Estimated by a model fitted to DFT

{"formula": "zinc sulphide (ZnS)", "sg": "#216", "case": "diffusion of the Nb_Zn-V_Zn complex, zinc-blende, q=-2", "xc": "surrogate DFT (r2SCAN)", "migration barrier [eV]": 1.66}
{"formula": "4H-silicon carbide", "case": "boron–magnesium complex (B_Si–Mg_C)", "xc": "estimated hybrid DFT (HSE06)", "remark": "shallow levels aren't counted", "transition level above valence band (+1/0) [eV]": 1.21}
{"formula": "antiferrodistortive STO", "case": "boron–boron complex (B_Sr–B_Sr)", "xc": "ML-estimated hybrid DFT (HSE06)", "remark": "shallow levels aren't counted", "transition level above valence band (+4/+3) [eV]": 0.36}
{"formula": "wurtzite gallium(III) nitride", "case": "phosphorus–copper complex (P_N–Cu_i)", "xc": "surrogate hybrid DFT (HSE06)", "binding energy (positive if they attract) (P_N(0) + Cu_i(+2) → P_N–Cu_i(+2)) [eV]": 0.32}
{"formula": "cubic yttria", "case": "chlorine–zinc complex (Cl_O–Zn_Y)", "xc": "ML-hybrid DFT (HSE06)", "binding energy (positive if they attract) (Cl_O(+1) + Zn_Y(0) → Cl_O–Zn_Y(+1)) [eV]": 1.4}
{"formula": "Si2N2O", "sg": "Cmc21", "case": "O on N's site next to Zr on Si's site", "xc": "surrogate hybrid DFT (HSE06)", "binding energy (positive if they attract) (O_N(-1) + Zr_Si(-2) → O_N–Zr_Si(-3)) [eV]": 1.1}
{"formula": "zinc-blende aluminum arsenide", "sg": "#216", "case": "fluorine–potassium complex (F_i–K_i)", "xc": "surrogate hybrid DFT (HSE06)", "remark": "shallow levels aren't counted", "transition level above valence band (+2/0) [eV]": 0.21}
{"formula": "α-Al2O3", "sg": "R-3c", "case": "C on Al's site next to interstitial K", "xc": "surrogate hybrid DFT (HSE06)", "remark": "shallow levels aren't counted", "transition level above valence band (-2/-4) [eV]": 6.94}
{"formula": "beta-gallium(III) oxide", "sg": "#12", "case": "hafnium–manganese complex (Hf_Ga–Mn_i)", "xc": "estimated hybrid DFT (HSE06)", "binding energy (positive if they attract) (Hf_Ga(+1) + Mn_i(+1) → Hf_Ga–Mn_i(+2)) [eV]": -0.41}
{"formula": "wurtzite aluminum nitride", "case": "indium–sodium complex (In_Al–Na_Al)", "xc": "estimated hybrid DFT (HSE06)", "binding energy (positive if they attract) (between neutral defects) [eV]": 0.06}
{"formula": "rhombohedral LAO", "sg": "#167", "case": "nitrogen–tantalum complex (N_O–Ta_La)", "xc": "surrogate hybrid DFT (HSE06)", "remark": "shallow levels aren't counted", "transition level above valence band (0/-1) [eV]": 4.73}
{"formula": "2H-tungsten diselenide", "sg": "#194", "case": "scandium–titanium complex (Sc_W–Ti_W)", "xc": "ML-hybrid DFT (HSE06)", "binding energy (positive if they attract) (Fermi level at the conduction band's bottom) [eV]": -1.51}
{"formula": "wurtzite ZnO", "sg": "P63mc", "case": "Sb on Zn's site next to a vacancy of O", "xc": "ML-estimated hybrid DFT (HSE06)", "binding energy (positive if they attract) (Fermi level at the valence band's top) [eV]": -2.55}
{"formula": "alpha-quartz silicon dioxide", "sg": "#154", "case": "gallium–tin complex (Ga_Si–Sn_Si)", "xc": "ML-estimated hybrid DFT (HSE06)", "remark": "shallow levels aren't counted", "transition level below conduction band (0/-1) [eV]": 6.2}
{"formula": "diamond-cubic Ge", "sg": "Fd-3m", "case": "Sn on Ge's site next to Zn on Ge's site", "xc": "ML-predicted hybrid DFT (HSE06)", "binding energy (positive if they attract) (Sn_Ge(0) + Zn_Ge(-2) + h⁺ → Sn_Ge–Zn_Ge(-1)) [eV]": 0.1}
{"formula": "ZB gallium(III) arsenide", "case": "beryllium–germanium complex (Be_Ga–Ge_Ga)", "xc": "estimated hybrid DFT (HSE06)", "binding energy (positive if they attract) (Be_Ga(-1) + Ge_Ga(+1) → Be_Ga–Ge_Ga(0)) [eV]": 0.27}
{"formula": "niobium metal (Nb)", "sg": "#229", "case": "migration of the fluorine interstitial, bcc", "xc": "ML-estimated DFT (r2SCAN)", "migration barrier [eV]": 0.74}
{"formula": "baddeleyite-type hafnia", "case": "fluorine at an interstitial site complexed with vanadium at an interstitial site", "xc": "ML-predicted hybrid DFT (HSE06)", "binding energy (positive if they attract) (F_i(-1) + vanadium_i(+1) → F_i–vanadium_i(0)) [eV]": 0.58}
{"formula": "silicon (Si)", "sg": "#227", "case": "migration of the cadmium interstitial, diamond-cubic, q=+2", "xc": "surrogate DFT (r2SCAN)", "migration barrier [eV]": 0.51}
{"formula": "zinc-blende ZnSe", "sg": "F-43m", "case": "Sn on Zn's site next to interstitial H", "xc": "ML-estimated hybrid DFT (HSE06)", "binding energy (positive if they attract) (Fermi level at mid-gap) [eV]": 0.49}
{"formula": "bixbyite indium(III) oxide", "sg": "#206", "case": "fluorine–sulfur complex (F_O–S_O)", "xc": "estimated hybrid DFT (HSE06)", "binding energy (positive if they attract) (between neutral defects) [eV]": 0.17}
{"formula": "titania (TiO2)", "sg": "#136", "case": "migration of the zirconium interstitial, rutile, q=+2", "xc": "ML-estimated hybrid DFT (HSE06)", "migration barrier [eV]": 1.66}
{"formula": "beryllia (BeO)", "sg": "#186", "case": "migration of the bromine interstitial, wurtzite, q=-1", "xc": "estimated DFT (r2SCAN)", "migration barrier [eV]": 1.81}
{"formula": "boron nitride (BN)", "sg": "#216", "case": "diffusion of the I_N-V_N complex, zinc-blende, q=+3", "xc": "ML-estimated hybrid DFT (HSE06)", "migration barrier [eV]": 7.2}